Crystal  Space group  Theory  Result
LiBaPS₄  P1, triclinic  ML-r2SCAN+rVV10  vibrational free energy at 1000 K -333 meV per atom
Zr2Pd  I4/mmm  ML-DFT (r2SCAN)  reflection dip wavelength λ_dip 494 nm
Ba₂HfS₄(001)/rhombohedral BaTiO₃(112̄0) interface, lattice match 2  -  ML-r2SCAN+rVV10  dipole-induced potential shift at the interface -0.28 eV
SrLaNi3AgSn4  R-3m  ML-DFT (r2SCAN)  volume-normalized absorption cross section of a small nanosphere in water (700–1350 nm) 7.61 μm²/μm³